Rough figures, taken from calculations and perturbed at random

ferroelectric orthorhombic HfO2, vacancy left by a missing Hf atom as a nearest neighbour of one Ti atom in place of a host Hf atom by approximate HSE06 (remark: Ti_Hf–v_Hf(+2) can rearrange into a lower defect; the host may rearrange around Ti_Hf–v_Hf(+2); Ti_Hf–v_Hf can rearrange into a lower defect; the host may rearrange around Ti_Hf(+2); v_Hf(0) can rearrange into a lower defect; the host may rearrange around v_Hf(0); v_Hf can rearrange into a lower defect) → energy released by the reaction Ti_Hf(+2) + v_Hf(0) → Ti_Hf–v_Hf(+2) 0.76 eV
4H-SiC, Al on the Si sublattice adjacent to the Cl_C substitutional defect by approximate HSE06 → CBM-referenced depth of ε(-1/-2) -0.15 eV
alpha-Al2O3, complex of C on the Al site and N at an O site by approximate HSE06 → E(-2/-3) − E_VBM 6.97 eV
β-Ga2O3, S on O's site next to interstitial O by approximate HSE06 (remark: S_O–O_i(+4) can rearrange into a lower defect; S_O–O_i(+4) may not be converged; the host may rearrange around S_O–O_i(+4); S_O(+4) may not be converged; the host may rearrange around S_O(+4)) → pair binding energy at total charge +4 1.32 eV
wurtzite AlN (P63mc), C_N-Ti_Al pair by approximate HSE06 → binding energy for all-neutral constituents 2.86 eV
silicon, nearest-neighbor pair of Pt at a Si site and C at a Si site by approximate HSE06 → binding energy of the complex formed via C_Si(0) + Pt_Si(-1) → C_Si–Pt_Si(-1) 0.8 eV